Calculated results with some random noise added

formula & space group & system & method & remark & result \\
\hline
4H-SiC & - & S_C substitutional defect paired with one C atom in place of a host Si atom at nearest-neighbour distance & approximate HSE06 & C_Si–S_C can rearrange into a lower defect & energy lowering upon pairing, C_Si(0) + S_C(0) → C_Si–S_C(0) 2.53 eV \\
theta-Al2O3 & C2/m & F_O-H_i pair & approximate HSE06 & - & binding energy (positive if they attract) (F_O(+1) + H_i(+1) → F_O–H_i(+2)) -0.52 eV \\
monoclinic HfO2 & - & C-on-O substitution immediately neighbouring a single Sn atom replacing Hf & approximate HSE06 & the host may rearrange around C_O–Sn_Hf(+6); C_O–Sn_Hf(+6) may not be converged; the host may rearrange around C_O(+6); C_O(+6) may not be converged & Fermi-level-dependent binding energy at the host's own trapped hole's level -0.29 eV \\
Hf0.5Zr0.5O2 in hafnia's polar orthorhombic form, with Hf and Zr in alternate (001) planes & - & complex of substitutional aluminum on the hafnium sublattice and substitutional nitrogen on the oxygen sublattice & approximate HSE06 & - & transition level above valence band (+3/+1) 2.3 eV \\
InGaZnO4 & P2/m & first-neighbour pair formed by interstitial H and F at an interstitial site, an ordered alloy & approximate HSE06 & F_i can rearrange into a lower defect & equilibrium binding energy at the conduction band's bottom 1.04 eV \\
zinc-blende GaAs & - & Zn on Ga's site next to interstitial H & approximate HSE06 & at or just beyond a band edge in HSE06 & position of the 0/-2 level above the VBM 1.28 eV \\
monoclinic ZrO2 & - & Ta_int in the +2 charge state, unpaired electrons: 1 & approximate r2SCAN & - & long-range migration barrier (along [1 0 1]) 2.77 eV \\
GaN & - & P_N with a neighbouring V_N in charge state +1, wurtzite & approximate r2SCAN & - & migration barrier (in all three dimensions) 4.37 eV \\